Formula  Symmetry  Method  Remark  Estimated band gap [eV]
SrCaGa4Ge4  P-3m1  ML-hybrid DFT (HSE06)  -  0.0
CdAl4As4S  No. 82  ML-DD-r2SCANH with spin-orbit coupling  -  2.6
NaScTl3AgCl9  No. 160  ML-hybrid DFT (HSE06)  -  0.0
Cs10MoRu14O3SI2  P21  ML-DD-r2SCANH with spin-orbit coupling  -  1.3
In5Ag3  No. 87  ML-G0W0 with spin-orbit coupling  -  0.6
BaSr2(PO4)2  No. 160  ML-hybrid DFT (HSE06)  -  7.1
CuGaAl2S4  No. 121  ML-hybrid DFT (HSE06)  -  2.7
MgVS3  No. 62  ML-hybrid DFT (HSE06)  -  0.7
La2OSe2  No. 62  ML-hybrid DFT (HSE06)  -  2.5
Ge6O5  P1  ML-DD-r2SCANH with spin-orbit coupling  -  1.6
C7H6MgN4S2  No. 14  ML-hybrid DFT (HSE06)  -  4.0
Ga15Ge7HSe9  No. 122  ML-hybrid DFT (HSE06)  -  1.3
Dy4MnPdO8  No. 20  ML-hybrid DFT (HSE06)  4f levels left out  2.0
DyMoB4  No. 55  ML-hybrid DFT (HSE06)  4f levels left out  0.4
BaCuBiTe2S  No. 63  ML-HSE06+D3  -  1.0
MgNb2Se2O10  No. 2  ML-hybrid DFT (HSE06)  -  4.3